Q: What does ML-r²SCAN with hybrid band edges give for the interface between a-Mg<sub>0.6</sub>Be<sub>0.4</sub>O and 4H-SiC (remark: a learned potential made the glass; this method failed a lab check)?
A: The electron barrier is 0.59 eV.